# Surrogate-model predictions for real and hypothetical materials (not calculations)

tetragonal BGe$_{2}$Ru$_{2}$Sr (P4/mmm, tetragonal), interstitial Ru diffusion, path: the easiest
functional: ML-r2SCAN on a learned potential's paths
migration energy ΔE$_{m}$: 1.04 eV

rhombohedral CsI$_{6}$LaLi$_{2}$ (R$\bar{3}$, rhombohedral), interstitial Li diffusion, ion charge: 1, path: the easiest
functional: ML-r2SCAN+rVV10 on a learned potential's paths
migration energy ΔE$_{m}$: 0.39 eV

cubic S$_{3}$Sr$_{4}$ (I$\bar{4}$3m, cubic), interstitial S diffusion, path: the easiest
functional: ML-HSE06 on a learned potential's paths
migration energy ΔE$_{m}$: 0.92 eV

tetragonal B$_{8}$Fe$_{8}$LaSc$_{3}$ (I4/mmm, tetragonal), vacancy-mediated La self-diffusion, path: the easiest
functional: ML-r2SCAN on a learned potential's paths
migration energy ΔE$_{m}$: 2.24 eV

trigonal BBeNZr$_{2}$ (P$\bar{3}$m1, trigonal), interstitial N diffusion, path: the easiest
functional: ML-r2SCAN on a learned potential's paths
migration energy ΔE$_{m}$: 2.01 eV

cubic Fe$_{2}$Zr (Fd$\bar{3}$m, cubic), vacancy-mediated Fe self-diffusion, path: the easiest
functional: ML-r2SCAN on a learned potential's paths
migration energy ΔE$_{m}$: 1.15 eV

orthorhombic Ca$_{2}$Pd$_{2}$Ru (Fdd2, orthorhombic), interstitial Pd diffusion, path: the easiest
functional: ML-r2SCAN on a learned potential's paths
migration energy ΔE$_{m}$: 0.51 eV

trigonal ordered Ga$_{0.5}$In$_{0.5}$N (P3m1, trigonal), vacancy-mediated N self-diffusion, ion charge: -3, path: the easiest
functional: ML-HSE06 on a learned potential's paths
migration energy ΔE$_{m}$: 1.86 eV

rhombohedral MoN$_{4}$WZn (R3m, rhombohedral), vacancy-mediated Zn self-diffusion, ion charge: 3, path: the easiest
functional: ML-HSE06 on a learned potential's paths
migration energy ΔE$_{m}$: 1.20 eV

rhombohedral BO$_{6}$Y$_{3}$ (R$\bar{3}$, rhombohedral), vacancy-mediated O self-diffusion, ion charge: -2, path: the easiest
functional: ML-HSE06 on a learned potential's paths
migration energy ΔE$_{m}$: 0.81 eV

tetragonal AlAuMg$_{2}$S$_{4}$ (I$\bar{4}$2m, tetragonal), vacancy-mediated Au self-diffusion, ion charge: 1, path: the easiest
functional: ML-HSE06 on a learned potential's paths
migration energy ΔE$_{m}$: 1.11 eV

monoclinic Bi$_{6}$PtZn (C2/m, monoclinic), interstitial Bi diffusion, path: the easiest
functional: ML-r2SCAN+rVV10 on a learned potential's paths
migration energy ΔE$_{m}$: 0.30 eV

tetragonal AsFeK (P4/nmm, tetragonal), vacancy-mediated As self-diffusion, path: the easiest
functional: ML-r2SCAN on a learned potential's paths
migration energy ΔE$_{m}$: 1.76 eV

Y2Ni12Sb7 (P-6), Sb migration by the vacancy mechanism, charge: 2, path: the easiest
functional: ML-r2SCAN+rVV10 on a learned potential's paths
migration energy ΔE$_{m}$: 0.94 eV

orthorhombic CaO$_{3}$Zr (Pnma, orthorhombic), vacancy-mediated Ca self-diffusion, ion charge: 2, path: the easiest
functional: ML-r2SCAN on a learned potential's paths
migration energy ΔE$_{m}$: 2.88 eV

tetragonal Gd$_{2}$O$_{2}$Te (I4/mmm, tetragonal), vacancy-mediated Gd self-diffusion, ion charge: 3, path: the easiest
functional: ML-r2SCAN on a learned potential's paths
migration energy ΔE$_{m}$: 2.60 eV

tetragonal BaO$_{3}$Ti (P4mm, tetragonal), vacancy-mediated O self-diffusion, ion charge: -2, path: the easiest
functional: ML-r2SCAN on a learned potential's paths
migration energy ΔE$_{m}$: 0.54 eV

monoclinic GaNbO$_{4}$ (C2/m, monoclinic), vacancy-mediated Ga self-diffusion, ion charge: 3, path: the easiest
functional: ML-r2SCAN on a learned potential's paths
migration energy ΔE$_{m}$: 1.56 eV

orthorhombic CdS$_{3}$Sr$_{2}$ (Fdd2, orthorhombic), interstitial Sr diffusion, ion charge: 2, path: the easiest
functional: ML-r2SCAN on a learned potential's paths
migration energy ΔE$_{m}$: 0.72 eV

rhombohedral Ce$_{3}$Na$_{4}$NpS$_{8}$ (R$\bar{3}$m, rhombohedral), interstitial S diffusion, path: the easiest
functional: ML-HSE06 on a learned potential's paths
migration energy ΔE$_{m}$: 0.75 eV

monoclinic H$_{4}$O$_{4}$Si$_{3}$ (P2$_{1}$, monoclinic), vacancy-mediated O self-diffusion, ion charge: -2, path: the easiest
functional: ML-HSE06 on a learned potential's paths
migration energy ΔE$_{m}$: 0.95 eV

Sr2Ca5 (C2/c), Sr migration by the interstitial mechanism, path: the easiest
functional: ML-r2SCAN on a learned potential's paths
migration energy ΔE$_{m}$: 0.26 eV

orthorhombic Cu$_{7}$Ge (Pmmn, orthorhombic), vacancy-mediated Ge self-diffusion, path: the easiest
functional: ML-r2SCAN on a learned potential's paths
migration energy ΔE$_{m}$: 0.90 eV

cubic CuH$_{8}$Li$_{6}$ (Fm$\bar{3}$m, cubic), vacancy-mediated H self-diffusion, path: the easiest
functional: ML-r2SCAN on a learned potential's paths
migration energy ΔE$_{m}$: 0.78 eV

monoclinic Lu$_{2}$O$_{7}$Si$_{2}$ (P2$_{1}$/c, monoclinic), vacancy-mediated O self-diffusion, ion charge: 2, path: the easiest
functional: ML-HSE06 on a learned potential's paths
migration energy ΔE$_{m}$: 0.82 eV

tetragonal Al$_{2}$InMg (P4mm, tetragonal), vacancy-mediated Al self-diffusion, path: the easiest
functional: ML-r2SCAN on a learned potential's paths
migration energy ΔE$_{m}$: 0.57 eV

NaBe2(TlO3)F2 (C2), Na migration by the vacancy mechanism, charge: 1, path: the easiest
functional: ML-r2SCAN on a learned potential's paths
migration energy ΔE$_{m}$: 0.80 eV

C10H24N2O4 (C2/m), C migration by the vacancy mechanism, charge: 3, path: the easiest
functional: ML-HSE06 on a learned potential's paths
migration energy ΔE$_{m}$: 1.10 eV

hexagonal La$_{3}$NiS$_{7}$Sc (P6$_{3}$, hexagonal), vacancy-mediated Ni self-diffusion, ion charge: 2, path: the easiest
functional: ML-r2SCAN on a learned potential's paths
migration energy ΔE$_{m}$: 0.97 eV

orthorhombic CaF$_{2}$N$_{2}$S$_{2}$SrZr$_{2}$ (Pmm2, orthorhombic), interstitial S diffusion, ion charge: 1, path: the easiest
functional: ML-r2SCAN on a learned potential's paths
migration energy ΔE$_{m}$: 0.49 eV

tetragonal Ca$_{2}$CdCu$_{4}$S$_{8}$Zn (P$\bar{4}$2m, tetragonal), interstitial Cu diffusion, ion charge: 1, path: the easiest
functional: ML-HSE06 on a learned potential's paths
migration energy ΔE$_{m}$: 0.29 eV

orthorhombic Ag$_{2}$Se$_{4}$TiTl$_{2}$ (C222, orthorhombic), interstitial Ag diffusion, ion charge: 1, path: the easiest
functional: ML-HSE06 on a learned potential's paths
migration energy ΔE$_{m}$: 0.10 eV